Estimates for ideal, clean interfaces

FeCo (110) [Pm-3m] on top of CaB2O4 (001) [Pbcn]
functional: ML-estimated r²SCAN+rVV10
remark: this method failed a lab check: work of separation
work of separation: 0.8 J/m²

NbSe3 (10-1) [P21/m] on top of Ge (111) [Fd-3m]
functional: ML-estimated r²SCAN+rVV10
remark: this method failed a lab check: work of separation
work of separation: 0.58 J/m²

Nb (110) [Im-3m] on top of LuVO4 (110) [I41/amd]
functional: ML-estimated r²SCAN+rVV10
remark: this method failed a lab check: work of separation
work of separation: 1.97 J/m²

K (100) [Im-3m] on top of YScO3 (100) [Pnma]
functional: ML-estimated r²SCAN+rVV10
remark: this method failed a lab check: work of separation
work of separation: 0.54 J/m²

ZrSi2 (021) [Cmcm] on top of PdHg (110) [P4/mmm]
functional: ML-estimated r²SCAN+rVV10
work of separation: 2.31 J/m²

ThTe (110) [Pm-3m] on top of Co2FeAl (100) [Fm-3m]
functional: ML-estimated r²SCAN+rVV10
work of separation: 3.4 J/m²

I-42m Cu2HgSiTe4(001) on P-4m2 CdZnTe2(112) [zincblende (110)]
functional: ML-estimated r²SCAN+rVV10
work of separation: 0.34 J/m²

ScB2 (10-11) [P6/mmm] on top of Ti5Al2C3 (0001) [R-3m]
functional: ML-estimated r²SCAN+rVV10
work of separation: 3.76 J/m²

K3Sb (0001) [P63/mmc] on top of KPrO2 (0001) [R-3m]
functional: ML-estimated r²SCAN+rVV10
work of separation: 0.5 J/m²

PtGe (001) [Pnma] on top of ScRh3 (100) [Pm-3m]
functional: ML-estimated r²SCAN+rVV10
work of separation: 3.85 J/m²

V2C (110) [Pbcn] on top of SnS (100) [Pnma]
functional: ML-estimated r²SCAN+rVV10
remark: this method failed a lab check: work of separation
work of separation: 2.81 J/m²

Zn (0001) [P63/mmc] on top of Ge (110) [Fd-3m]
functional: ML-estimated r²SCAN+rVV10
remark: this method failed a lab check: work of separation
work of separation: 1.25 J/m²

Cmcm SrSn(001) on Pnma BaCO3(001)
functional: ML-estimated r²SCAN+rVV10
remark: this method failed a lab check: work of separation
work of separation: 0.79 J/m²

AuI (001) [P42/ncm] on top of MoS2 (0001) [P63/mmc]
functional: ML-estimated r²SCAN+rVV10
work of separation: 0.24 J/m²

Ni3Si (100) [Pm-3m] on top of ZnGeP2 (100) [I-42d]
functional: ML-estimated r²SCAN+rVV10
remark: this method failed a lab check: work of separation
work of separation: 2.88 J/m²

I4/mcm CoSn2(110) on R-3c AlF3(01-12)
functional: ML-estimated r²SCAN+rVV10
remark: this method failed a lab check: work of separation
work of separation: 0.41 J/m²